Surrogate-model predictions

## C2/m TiO(201) on Fm-3m VN(100)
estimated r2SCAN+rVV10 results
ideal work of separation: 2.6 J/m^2